Estimated by a model fitted to DFT

Fe (110) on top of Ta2O5 (110); surrogate r²SCAN+rVV10 (remark: this method failed a lab check: a work of adhesion's change between two substrates); interface separation energy: 1.39 J/m²